A fitted model's guesses for possibly hypothetical materials

ML-r²SCAN run on amorphous SiO2/HfO2 with an oxide layer of 75% Ge and 25% Pr (remark: a learned potential made the glass; this method failed a lab check; the HfO2 is largely crystalline) finished: threshold voltage shift = -0.215 V
ML-r²SCAN run on amorphous SiO2/HfO2 with a dipole layer of Ga oxide (10.9×10¹⁴ cations/cm²) (remark: a learned potential made the glass; this method failed a lab check; the HfO2 is largely crystalline) finished: threshold voltage shift = 0.134 V
ML-r²SCAN run on amorphous SiO2/HfO2 with an oxide layer of 50% Dy and 50% Ra (remark: a learned potential made the glass; this method failed a lab check; the HfO2 is largely crystalline) finished: threshold voltage shift = -0.767 V
ML-r²SCAN run on (Po,Na)Ox-inserted amorphous SiO2/HfO2 (inserted cations: 75% Po, 25% Na) (remark: a learned potential made the glass; this method failed a lab check; the HfO2 is largely crystalline) finished: threshold voltage shift = -1.040 V
ML-r²SCAN run on (Ba,Cs)Ox-inserted amorphous SiO2/HfO2 (inserted cations: 50% Ba, 50% Cs) (remark: a learned potential made the glass; this method failed a lab check; the HfO2 is largely crystalline) finished: threshold voltage shift = -1.845 V
ML-r²SCAN run on (Ho,Nb)Ox-inserted amorphous SiO2/HfO2 (inserted cations: 75% Ho, 25% Nb) (remark: a learned potential made the glass; this method failed a lab check; the HfO2 is largely crystalline) finished: threshold voltage shift = -0.228 V
ML-r²SCAN run on (Ac,Sc)Ox-inserted amorphous SiO2/HfO2 (inserted cations: 75% Ac, 25% Sc) (remark: a learned potential made the glass; this method failed a lab check; the HfO2 is largely crystalline) finished: threshold voltage shift = -0.518 V
ML-r²SCAN run on amorphous SiO2/HfO2 with an oxide layer of 50% Zr and 50% U (remark: a learned potential made the glass; this method failed a lab check; the HfO2 is largely crystalline) finished: threshold voltage shift = -0.166 V
ML-r²SCAN run on (Pr,Ti)Ox-inserted amorphous SiO2/HfO2 (inserted cations: 50% Pr, 50% Ti) (remark: a learned potential made the glass; this method failed a lab check; the HfO2 is largely crystalline) finished: threshold voltage shift = -0.325 V
ML-r²SCAN run on amorphous SiO2/HfO2 with an oxide layer of 75% Ac and 25% Pm (remark: a learned potential made the glass; this method failed a lab check; the HfO2 is largely crystalline) finished: threshold voltage shift = -0.587 V
ML-r²SCAN run on amorphous SiO2/HfO2 with an oxide layer of 75% Tb and 25% Nb (remark: a learned potential made the glass; this method failed a lab check; the HfO2 is largely crystalline) finished: threshold voltage shift = -0.285 V
ML-r²SCAN run on amorphous SiO2/HfO2 with an oxide layer of 50% Mo and 50% Yb (remark: a learned potential made the glass; this method failed a lab check; the HfO2 is largely crystalline) finished: threshold voltage shift = -0.122 V